Machine-learning estimates, not calculations

4H-silicon carbide, defect pair of an In substitutional on C and an Al substitutional on Si | ML-estimated HSE | binding energy Eb (energy released on pairing) for Al_Si^{0} + In_C^{+2} → (Al_Si–In_C)^{+2} 1.54 eV
ceria (CeO2) in Fm-3m, vacancy of Ce next to interstitial C | estimated HSE | binding energy Eb (energy released on pairing) for V_Ce^{-4} + C_i^{+2} → (V_Ce–C_i)^{-2} 4.01 eV
hexagonal lanthanum oxide, defect pair of an interstitial Ni atom and a Fe substitutional on La | estimated HSE | binding energy Eb (energy released on pairing) for Fe_La^{-1} + Ni_i^{+1} → (Fe_La–Ni_i)^{0} 1.07 eV
aluminum arsenide (AlAs), defect pair of a Sc substitutional on Al and a Ca substitutional on Al | ML-predicted HSE (remark: shallow levels aren't counted) | acceptor ionization energy (0/-1) 0.28 eV
c-indium oxide, defect pair of an interstitial N atom and a F substitutional on O | estimated HSE | binding energy Eb (energy released on pairing) for Fermi level in the middle of the gap -0.34 eV
rutile tin dioxide in P4_2/mnm, No. 136, defect pair of a Na substitutional on Sn and a Be substitutional on Sn | surrogate HSE | binding energy Eb (energy released on pairing) for Be_Sn^{+1} + Na_Sn^{0} → (Be_Sn–Na_Sn)^{+1} 2.09 eV
β-gallium oxide in C2/m, No. 12, diffusion of Ga-site Nb via Ga vacancies, 1- charge state | ML-r²SCAN | migration barrier 2.64 eV
cubic carbon (C) in Fd-3m, No. 227, defect pair of an interstitial O atom and an interstitial Ni atom | ML-predicted HSE | binding energy Eb (energy released on pairing) for Fermi level in the middle of the gap 1.63 eV
aluminum nitride (AlN), defect pair of a Si substitutional on Al and a Ga substitutional on N | ML-estimated HSE (remark: shallow levels aren't counted) | acceptor ionization energy (0/-1) 3.91 eV
diamond-cubic Ge in Fd-3m, Te on Ge's site next to a vacancy of Ge | ML-estimated HSE | binding energy Eb (energy released on pairing) for Fermi level at the valence band maximum 1.58 eV
InGaZnO4 in P2/m, Re on Zn's site next to Sr on Ga's site, an ordered alloy | ML-estimated HSE | binding energy Eb (energy released on pairing) for Re_Zn^{+4} + Sr_Ga^{-1} → (Re_Zn–Sr_Ga)^{+3} 1.22 eV
zinc selenide (ZnSe), interstitial Ti diffusion, neutral charge state | ML-predicted r²SCAN | migration barrier 1.14 eV